Predictions of a model fitted to DFT for real and hypothetical materials (not simulated directly):

ML-DFT-r2SCAN run on Ca3MgO4 (Pm-3m), temperature: 300 finished: average LTC at room temperature excluding isotope scattering, from r2SCAN Boltzmann transport calculations = 8 W/(m·K)